Estimates for ideal, clean interfaces

Os(0001) in contact with TaSi₂(112̄1); ML-predicted r2SCAN+rVV10 (remark: this method has passed no lab check, and failed one on pairs that react); ideal work of separation: 5.09 J/m²
rhombohedral Sb₂Te₃(0001)/cubic ZnTe(111)B junction; ML-predicted r2SCAN+rVV10; ideal work of separation: 0.32 J/m²
Zr(0001) in contact with W₂B(101); ML-predicted r2SCAN+rVV10 (remark: this method has passed no lab check, and failed one on pairs that react); ideal work of separation: 5.18 J/m²
tetragonal ZnSnAs₂(110)/tetragonal AgAuF₄(101) junction; ML-predicted r2SCAN+rVV10; ideal work of separation: 1.28 J/m²